Estimates for ideal, clean interfaces

According to estimated r2SCAN+rVV10, a Rb2TeCl6 (111)/hexagonal MoTe2 (0001) stack has an interfacial work of separation of 0.24 J/m^2.
At the estimated r2SCAN+rVV10 level, the WB (112)–Pt (001) interface (remark: this method has passed no lab check, and failed one on pairs that react) shows an interfacial work of separation of 4.62 J/m^2.